crystal & functional & estimated first layer's gap [eV] \\
\hline
In$_{0.4375}$Al$_{0.5625}$As$_{0.5625}$P$_{0.4375}$/Al$_{x}$Ga$_{1-x}$As (x = 0.125) heterojunction (substrate: InAs(001)) & ML-HSE06 + spin-orbit coupling & 1.3 \\
Si0.59375Ge0.40625/Si on Si0.4375Ge0.5625(001) & ML-HSE06 + spin-orbit coupling & 0.9 \\
Al$_{x}$Ga$_{1-x}$N (x = 0.6875)/Mg$_{0.3125}$Cd$_{0.125}$Zn$_{0.5625}$O heterojunction (substrate: ZnO(0001)) & ML-HSE06 + spin-orbit coupling & 3.9 \\
In$_{0.25}$Al$_{0.125}$Ga$_{0.625}$As/In$_{x}$Ga$_{1-x}$As (x = 0.4375) heterojunction (substrate: GaAs(001)) & ML-HSE06 + spin-orbit coupling & 1.2 \\
InAs0.1875P0.8125/Sn on InP(001) & ML-HSE06 + spin-orbit coupling & 1.2 \\
AlAs$_{1-x}$P$_{x}$ (x = 0.625)/Zn$_{x}$Cd$_{1-x}$S (x = 0.3125) heterojunction (substrate: Si(110)) & ML-HSE06 + spin-orbit coupling & 1.8 \\
Al$_{x}$Ga$_{1-x}$As (x = 0.5)/AlAs$_{1-x}$Sb$_{x}$ (x = 0.6875) heterojunction (substrate: In$_{0.03}$Al$_{0.97}$P(110)) & ML-HSE06 + spin-orbit coupling & 1.4 \\
Al$_{x}$Ga$_{1-x}$As (x = 0.125)/Al$_{x}$Ga$_{1-x}$As (x = 0.75) heterojunction (substrate: AlP$_{0.5}$Sb$_{0.5}$(001)) & ML-HSE06 + spin-orbit coupling & 1.0 \\
CdSe$_{1-x}$Te$_{x}$ (x = 0.1875)/In$_{x}$Al$_{1-x}$P (x = 0.8125) heterojunction (substrate: AlSb(001)) & ML-HSE06 + spin-orbit coupling & 1.1 \\
In$_{0.5}$Ga$_{0.5}$As$_{0.9375}$Sb$_{0.0625}$/In$_{x}$Al$_{1-x}$As (x = 0.1875) heterojunction (substrate: GaAs(001)) & ML-HSE06 + spin-orbit coupling & 0.6 \\
In$_{0.0625}$Al$_{0.75}$Ga$_{0.1875}$N/Al$_{x}$Ga$_{1-x}$N (x = 0.875) heterojunction (substrate: GaN(10−10)) & ML-HSE06 + spin-orbit coupling & 4.2 \\
Si$_{0.75}$Ge$_{0.21875}$Sn$_{0.03125}$/Ge heterojunction (substrate: Si$_{0.84375}$Ge$_{0.15625}$(001)) & ML-HSE06 + spin-orbit coupling & 0.9 \\